At the ML-HSE06 hybrid DFT level, a (010) slab of MgAs2O4 in P21/c, No. 14 (from the bulk band edges) shows an ionization potential of 7.0 eV. At the ML-HSE06 hybrid DFT level, a (11-20) slab of Cs3Al2F9 in P63/mmc, No. 194 (from the bulk band edges) shows an ionization potential of 9.3 eV. According to ML-HSE06 hybrid DFT, a (11-22) slab of Ag3B5O9 in P-6m2, No. 187 (from the bulk band edges) has an ionization potential of 6.8 eV. According to ML-HSE06 hybrid DFT, a (001) slab of Na2TiN2 in C2/m, No. 12 (from the bulk band edges) has an ionization potential of 2.9 eV. At the ML-HSE06 hybrid DFT level, a (210) slab of Fr2NaBiBr6 in Fm-3m, No. 225 (from the bulk band edges) shows an ionization potential of 6.5 eV. According to ML-r2SCAN meta-GGA, a (20-1) slab of C9H9CrNO7 in Cc, No. 9 (from the bulk band edges) has an ionization potential of 5.7 eV. According to ML-HSE06 hybrid DFT, a (10-11) slab of strontium orthoborate in R-3c, No. 167 (from the bulk band edges) has an ionization potential of 5.3 eV. According to ML-r²SCAN+rVV10, a (100) slab of KIn(NH2)4 in P4/n, No. 85 (from the bulk band edges) has an ionization potential of 4.5 eV. According to ML-r²SCAN+rVV10, a (110) slab of Ba2TmGaSe5 in Cmc21, No. 36 (from the bulk band edges) (remark: 4f levels left out) has an ionization potential of 5.4 eV. According to ML-r2SCAN meta-GGA, a (10-12) slab of strontia in P63/mmc, No. 194 (from the bulk band edges) has an ionization potential of 3.5 eV. According to ML-HSE06 hybrid DFT, a (100) slab of C20H14ClNO2 in P-1, No. 2 (from the bulk band edges) has an ionization potential of 5.7 eV. According to ML-r2SCAN meta-GGA, a (11-1) slab of TbMo2SbO9 in C2/c, No. 15 (from the bulk band edges) (remark: 4f levels left out) has an ionization potential of 7.5 eV.